# Surrogate-model predictions for known or invented materials (not calculations)

BOF in Pnma, S on F's site, in the growth that favours it most by ML-r2SCAN+rVV10 with HSE06 band edges (remark: further charges may be stable) => defect formation energy with E$_F$ halfway between the VBM and CBM 2.51 eV
a-(SiO$_2$)$_{0.675}$(K$_2$O)$_{0.166}$(Na$_2$O)$_{0.159}$ by ML-r2SCAN with HSE06's shift (remark: a learned potential made the glass; this method failed a lab check) => estimated E$_{Tauc}$ 5.32 eV
orthorhombic B2 Co1 Mo2 (123) in Immm by ML-BEEF-vdW, on RPBE's structures => H adsorption energy (BEEF-vdW) -0.66 eV
monoclinic Ag2 Se1 Sr2 Tb2 Te6 Zn1 (30$\bar{1}$) in C2 by ML-r²SCAN => ΔE$_{ads}$(H$_2$O) at the r²SCAN level -1.07 eV
cubic Mg$_2$Sn(111)/orthorhombic LaOS(201) by ML-r2SCAN+rVV10 with HSE06 band edges => valence band lineup (Mg$_2$Sn measured from LaOS) 1.64 eV
monoclinic La1 Pu1 Rb2 Te4 in P2/m by ML-r2SCAN+U+rVV10 and HSE06 => ε(0) 11.6
rhombohedral As4 Be1 Ga4 Se1 in R3m, Ga–Be exchange defect, charge: 0 by ML-r2SCAN+rVV10 => total energy change on exchanging the positions of two nearby atoms 0.14 eV
monoclinic As1 F1 O3 Sn1 in P2$_1$/c, Al$_\text{Sn}$ center by ML-r2SCAN+rVV10 with HSE06 band edges (remark: further charges may be stable) => E(0/−1) - E$_{VBM}$ 2.19 eV